# Predictions of a model fitted to DFT for possibly hypothetical materials (not calculations)

We ran ML-DFT (r2SCAN) on the Sr3Mg8Cr(SbO4)8(102) surface (P-1, No. 2) and found that its ionization energy is 3.83 eV.